Approximate values from a learned model for possibly hypothetical materials (not first-principles results).

Compound	Method	Remark	Cation coordination number (mean)
amorphous Hf0.69Sc0.31O1.632N0.142	ML-r²SCAN+rVV10	a learned potential made the glass	6.18
amorphous Hf0.63Al0.37O1.064N0.501	ML-r²SCAN+rVV10	a learned potential made the glass	5.42
amorphous Si43B27Fe17P13 oxide	ML-r²SCAN+rVV10	a learned potential made the glass	3.84
amorphous Ta69Mo26Zr5 oxide	ML-r²SCAN+rVV10	a learned potential made the glass	5.52
amorphous Zr63Ti22Nb15 oxide	ML-r²SCAN+rVV10	a learned potential made the glass	6.30
amorphous (GeO2)0.52(TiO2)0.48	ML-r²SCAN+rVV10	a learned potential made the glass	4.67
amorphous Zn66Sn21Sb13 oxide	ML-r²SCAN+rVV10	a learned potential made the glass	4.83
amorphous 85.1GeO2·14.9Ga2O3	ML-r²SCAN+rVV10	a learned potential made the glass	4.21
amorphous Si0.97Al0.03O0.891N0.729	ML-r²SCAN+rVV10	a learned potential made the glass	3.99
amorphous Hf0.93La0.07O0.519N0.964	ML-r²SCAN+rVV10	a learned potential made the glass	5.77
amorphous Si0.51Al0.35Y0.14O1.108N0.431	ML-r²SCAN+rVV10	a learned potential made the glass	4.46
amorphous (In2O3)0.718(Ga2O3)0.1(SnO2)0.182	ML-r²SCAN+rVV10	a learned potential made the glass	5.57
amorphous In54Sn33B13 oxide	ML-r²SCAN+rVV10	a learned potential made the glass	5.51
amorphous 76.2ZrO2·19Y2O3·4.8TeO2	ML-r²SCAN+rVV10	a learned potential made the glass	6.44
amorphous Si0.62Y0.2Ta0.18O0.854N0.757	ML-r²SCAN+rVV10	a learned potential made the glass	4.74
amorphous (TiO2)0.83(GeO2)0.17	ML-r²SCAN+rVV10	a learned potential made the glass	5.38